Estimates, from a fitted model

Columns: ML-estimated elastic stiffness c_44 [GPa]; ML-estimated melting temperature [K]; ML-estimated atomic volume [Å^3]; ML-estimated enthalpy of formation [eV atom⁻¹]; ML-estimated Debye characteristic temperature [kelvins]
CsLiWO4, 12, 1100, 19.17, -2.38, 202
WO2.7F0.3, 49, 1500, 12.92, -2.24, 362
Bi2ScSbO7, 71, 1600, 13.47, -1.99, 364
Al0.1264Ga0.8Co6.1936W0.88, 150, 1500, 11.60, -0.08, 422
CaSn2, 28, 1100, 29.1, -0.51, 230
Co0.74Fe0.18Mg0.08Ga0.6Al1.39O4, 120, 1900, 9.76, -2.67, 676
SnTe2, 17, 840, 31.5, -0.21, 153
Mg0.069Al1.9Cr0.2Ca0.081Fe2.725Si3O12, 90, 1700, 9.62, -2.77, 718
Li1.77Mn1.18Ga, 38, 930, 15.37, -0.21, 338
PdCl, 13, 720, 20.4, -0.47, 171
W5Ge3, 90, 2100, 15.02, 0.03, 370
F, 1.7, 78, 15.15, -0.22, 157
V2.465Ru0.435Si, 110, 2100, 13.14, -0.54, 561
TiMn, 73, 1700, 14.03, -0.27, 434
Mn0.882Cu0.098Mg0.01Ca0.01CO3, 40, 1300, 10.39, -1.80, 495
Mn2O, 71, 1600, 11.64, -1.16, 441